hexagonal Cd$_2$Zr$_3$O$_8$(11$\bar{2}$0) (P6$_3$mc) by ML-DFT (r2SCAN) → surface formation energy 1.1 J/m^2
orthorhombic gallium(III) oxide(001) (Pnma) by ML-DFT (r2SCAN) → surface formation energy 0.9 J/m^2